Output of a DFT surrogate (not calculations).

monoclinic TiAlAg2Bi3O9 (P21/c, No. 14) was studied in ML-r2SCAN shifted to the HSE06 gap+SOC, where its estimated onset–gap separation (E_onset − E_gap) equals 0.42 eV.
BaNa2SrO8 (P21) was studied in ML-r2SCAN shifted to the HSE06 gap, where its estimated onset–gap separation (E_onset − E_gap) equals 0.12 eV.
Within ML-r2SCAN+rVV10 shifted to the HSE06 gap, monoclinic Ir12H8Cl2MnN4 (P21/c, No. 14) is found to have an estimated onset–gap separation (E_onset − E_gap) of 0.21 eV.
monoclinic RbLu(SO4)2 (P2/c, No. 13) was studied in ML-r2SCAN shifted to the HSE06 gap, where its estimated onset–gap separation (E_onset − E_gap) equals 0.63 eV.